crystal & symmetry & system & method & remark & charge-state transition level (+1/0) referenced to the VBM [eV] \\
\hline
Sr2Ca(BO3)2 & C2/m & Si incorporated on the B sublattice & ML-HSE06 & further charges may be stable & 3.7 \\